Machine-learning estimates, not calculations

Pt(110) [Fm3̄m] on CaZnF₄(112) [I4₁/a] was studied in ML-estimated r2SCAN+rVV10 (remark: this method failed a lab check: work of separation), where its work of separation (WoS) equals 0.81 J/m². Within ML-estimated r2SCAN+rVV10, YFeO₃(100) [Pnma] on AlP(110) [F4̄3m] is found to have a work of separation (WoS) of 2.17 J/m².